Estimated by a model fitted to DFT

At the ML-predicted hybrid DFT (HSE06) level, the As-Ti pair (As_Hf–Ti_Hf) in monoclinic hafnium oxide (remark: shallow levels aren't counted) shows a charge-state transition level (+1/-1) referenced to the VBM of 3.29 eV.
According to ML-estimated hybrid DFT (HSE06), the Ga-Hf pair (Ga_Y–Hf_Y) in bixbyite yttrium oxide (remark: shallow levels aren't counted) has a charge-state transition level (-1/-2) referenced to the VBM of 5.5 eV.
At the surrogate hybrid DFT (HSE06) level, Si on Ga's site next to interstitial Ni in zinc-blende GaAs (F-43m) shows a pair binding energy (> 0 is attractive) for Si_Ga• + Niᵢ× → (Si_Ga-Niᵢ)• of 0.1 eV.
At the surrogate DFT (r2SCAN) level, vacancy-mediated Se diffusion on the Ni sublattice in NiSi (nickel monosilicide) (Pnma) (orthorhombic) shows a migration barrier of 2.34 eV.
According to ML-predicted hybrid DFT (HSE06), diffusion of interstitial Pt in AlN (aluminum nitride) (P6₃mc) (wurtzite, 2+ charge state) has a migration barrier of 1.66 eV.
At the ML-estimated hybrid DFT (HSE06) level, the Re-Sr pair (Re_Al–Sr_Al) in theta-alumina shows a pair binding energy (> 0 is attractive) for Re_Al′ + Sr_Al′ → (Re_Al-Sr_Al)′′ of -0.29 eV.
At the ML-predicted hybrid DFT (HSE06) level, B on Zr's site next to C on O's site in monoclinic ZrO2 (P21/c) shows a pair binding energy (> 0 is attractive) for B_Zr′ + C_O•• → (B_Zr-C_O)• of 3.54 eV.
According to ML-predicted hybrid DFT (HSE06), the Cl-In pair (Cl_O–In_Al) in rhombohedral lanthanum aluminate has a pair binding energy (> 0 is attractive) for Cl_O•• + In_Al• → (Cl_O-In_Al)••• of 0.14 eV.